amorphous Ga22Sb5Se73 (at.%) was studied in ML-r2SCAN+D3 (remark: a learned potential made the glass), where its predicted gap without tail states equals 1.26 eV.
Within ML-hybrid DFT (HSE06), amorphous Si0.45La0.33Ta0.22O1.14N0.54 (remark: a learned potential made the glass) is found to have a predicted gap with tail states of 3.88 eV.
Within ML-hybrid DFT (HSE06), amorphous Ge28As27Se45 (remark: a learned potential made the glass) is found to have a predicted gap without tail states of 1.90 eV.
Within ML-hybrid DFT (HSE06), amorphous La0.56Si0.37Sr0.07O1.46N0.13 (remark: a learned potential made the glass) is found to have a predicted gap with tail states of 4.72 eV.
Within ML-DFT (r2SCAN), amorphous Si0.63La0.31Al0.06O1.32N0.33 (remark: a learned potential made the glass) is found to have a predicted gap with tail states of 3.53 eV.
Within ML-hybrid DFT (HSE06), amorphous Y0.57Si0.43O0.91N0.54 (remark: a learned potential made the glass) is found to have a predicted gap with tail states of 4.12 eV.
Within ML-DFT (r2SCAN), amorphous Zn49Si29Y17Ti5 oxide (remark: a learned potential made the glass) is found to have a predicted gap with tail states of 3.46 eV.
amorphous (SiO2)0.98(Sc2O3)0.02 was studied in ML-hybrid DFT (HSE06) (remark: a learned potential made the glass), where its predicted gap with tail states equals 6.26 eV.
Within ML-hybrid DFT (HSE06), amorphous Ge40As16Ga24Te20 (remark: a learned potential made the glass) is found to have a predicted gap without tail states of 1.60 eV.
amorphous Si41Ti41Y18 oxide was studied in ML-hybrid DFT (HSE06) (remark: a learned potential made the glass), where its predicted gap with tail states equals 4.46 eV.
amorphous Ge45Sb12S43 (at.%) was studied in ML-r2SCAN+D3 (remark: a learned potential made the glass), where its predicted gap without tail states equals 1.38 eV.
amorphous Ge48Al27Y25 oxide was studied in ML-DFT (r2SCAN) (remark: a learned potential made the glass), where its predicted gap with tail states equals 3.89 eV.
Within ML-hybrid DFT (HSE06), amorphous (SiO2)0.953(Ta2O5)0.047 (remark: a learned potential made the glass) is found to have a predicted gap with tail states of 5.93 eV.
amorphous (Ta2O5)0.609(Al2O3)0.13(SiO2)0.261 was studied in ML-DFT (r2SCAN) (remark: a learned potential made the glass), where its predicted gap with tail states equals 3.69 eV.
Within ML-DFT (r2SCAN), amorphous (SiO2)0.601(Y2O3)0.217(Sc2O3)0.133(Al2O3)0.049 (remark: a learned potential made the glass) is found to have a predicted gap with tail states of 4.52 eV.
Within ML-hybrid DFT (HSE06), amorphous Mg43Au25Sr20Ti12 oxide (remark: a learned potential made the glass) is found to have a predicted gap with tail states of 3.97 eV.